A fitted model's guesses for materials that may not exist (not calculations)

orthorhombic Nd4BiP2 in Cmcm, No. 63 by ML-r2SCAN+rVV10 (remark: 4f levels left out) => estimated band gap 0.00 eV
rhombohedral InAl31O48 in R3, No. 146 by ML-B3LYP => estimated band gap 7.51 eV